Al2Ni3Ag4F16 (space group P21/m), T/K = 300; ML-r2SCAN meta-GGA; κL (isotopically pure) 1.2 W m-1 K-1